Output of a DFT surrogate for possibly hypothetical materials (not first-principles results)

BaSrPdAg in Pmmm, No. 47; ML-DFT-r2SCAN; ε2 at 0.5 eV excluding the intraband (Drude) term: 8.9
Zr3Se2S in P2/m, No. 10; ML-DFT-r2SCAN; ε2 at 0.5 eV excluding the intraband (Drude) term: 56
Sr2Cu3AuGe4 in Pn-3, No. 201; ML-DFT-r2SCAN; ε2 at 0.5 eV excluding the intraband (Drude) term: 69
ScPd8Ga2 in Immm, No. 71; ML-DFT-r2SCAN; ε2 at 0.5 eV excluding the intraband (Drude) term: 60